Calculated results with some random noise added

| crystal | symmetry | case | functional | remark | result |
|---|---|---|---|---|---|
| θ-Al2O3 | C2/m | Hf on Al's site next to a vacancy of O | approximate HSE06 | Hf_Al–v_O(+3) has rearranged away from the named sites | transition level ε(3+/1+) measured from the VBM 2.64 eV |
| 4H-SiC | P63mc | B on C's site next to S on C's site | approximate HSE06 | - | transition level ε(0/1-) measured from the VBM 2.57 eV |
| monoclinic HfO$_{2}$ | P2$_{1}$/c | Si$_\text{Hf}$–Ca$_\text{Hf}$ pair | approximate HSE06 | some electrons of Ca_Hf–Si_Hf(-3) may be the host's own | transition level ε(2-/3-) measured from the VBM 4.93 eV |
| HfZrO4 | Pc | Ti on Hf's site next to interstitial H, an ordered alloy | approximate HSE06 | - | transition level ε(2+/1+) measured from the VBM 0.09 eV |
| wurtzite AlN | - | S$_\text{N}$–S$_\text{N}$ pair | approximate HSE06 | - | transition level ε(1+/0) measured from the VBM 4.58 eV |